Estimates, from a fitted model

ML-estimated thermal conductivity [W/(m K)]
Pt₂P 29
Sr₃N₂ 2.4
InSnTe₃ 0.56
I₃Na₅O₂₀V₄ 1.4
Cs₃P₁₁ 1.7
Li12Bi4S13 0.9
Er2CuO4 6.2
Nb₂NiS₆ 7.2
AuO 8
SZnBi 1.7
Ho₅Ge₂Cl₂ 2.9
BeSiAs2 63
LaNi₅Sb₃ 12
Na2ZnSiS4 1.4
Pb₀.₇₆Sn₀.₂₄S 0.65
CoSnS₂O₆ 2.8